Estimates for ideal, clean interfaces

a film of A15 Nb3Au(111) on fcc Pb(111) was studied in estimated r²SCAN+rVV10, where its separation work equals 2.38 J/m².